Every entry in this file is a machine-learned estimate of what the listed functional would return, not a calculated or measured result. Some random noise has been added.

The predicted interstitial binding energy (relative to the existing neutral cluster and a distant neutral interstitial, positive if bound) for the complex formed when a single Cl interstitial joins the dopant-decorated vacancy C2V in silicon, using surrogate HSE06, is 5.0 eV.
Note on one N atom in place of a host Ge atom at the interface of Ge(001) with an overlayer of amorphous Al0.8Y0.2O1.5 (remark: an idealized interface; a learned potential made the glass): interface segregation energy (referenced to the dopant inside the semiconductor, negative if the best interface site attracts it) with surrogate r2SCAN is -1.6 eV.
Note on the Tl(0001)/antifluorite-type Na2O(111) interface after the addition of 5.5 Mg atoms per square nanometre (remark: this method failed a lab check: a work of adhesion's change between two substrates): work of separation after relaxation with surrogate r2SCAN+rVV10 is 1.0 J/m².
Estimated film-substrate work of separation (including relaxation, with the impurity remaining on the surface where it is more stable) for a layer of V(110) on a substrate of NiSi2(110) (fluorite structure) with Mn at 1/4 monolayer coverage sandwiched between them (remark: not checked against measurements) (surrogate r2SCAN): 3.8 J/m2.
Evaluating the binding energy (energy released when two neutral defects form a neutral pair) for one Be atom in place of a host Si atom immediately neighbouring one Be atom in place of a host Si atom in SiGe with surrogate HSE06 gives about 0.4 eV.
Estimated impurity-modified work of separation for Sn(100)/β-silicon nitride-type Si3N4(0001) with N at a coverage of 1/3 ML between film and substrate (remark: this method failed its lab check) (surrogate r2SCAN+rVV10): 0.7 J/m².
We consider SiGe, ordered as zinc blende (the real alloy is random) with the Li_Si substitutional defect sitting right next to the Ta interstitial, for which the surrogate HSE06 pairing energy (isolated neutral defects minus neutral pair, positive if bound) is about 2.36 eV.
The pairwise binding energy obtained with surrogate HSE06 for a pair of adjacent defects in GaN comprising an extra Au atom between lattice sites and an interstitial Al atom (remark: all defects neutral) is 1.8 eV.
Result for the Al(111)/MoSi2(101) (molybdenum disilicide structure) interface after the addition of 0.33 ML of S (remark: not checked against measurements), surrogate r2SCAN level, impurity-modified work of separation: about 0.7 J/m2.
In this work, the solute segregation energy (energy with the dopant at its preferred interface site less that with it in the semiconductor) for a single Pd interstitial at the interface of Si(111) with an overlayer of Ru (hcp) (remark: an idealized interface) at the surrogate r2SCAN level is -2.0 eV.
Based on surrogate r2SCAN, the impurity-modified work of separation for the Cr(110)-on-rock salt-type TaN(110) interface carrying 2.4 atoms/nm² of H (remark: not checked against measurements) is estimated at 4.1 J/m².
Q: What is the surrogate HSE06 defect binding energy (pair and separate parts all uncharged, positive means bound) for the first-neighbour pair formed by a single N interstitial and the Ni_i defect in wurtzite GaN? A: 3.3 eV.
